{"compound": "monoclinic RbGeClF2", "space_group": "No. 11", "method": "ML-r2SCAN+rVV10", "estimated bandgap energy [eV]": 4.1}
{"compound": "MgPt3Zn2", "space_group": "P4/mmm", "method": "ML-r2SCAN", "estimated bandgap energy [eV]": 0.0}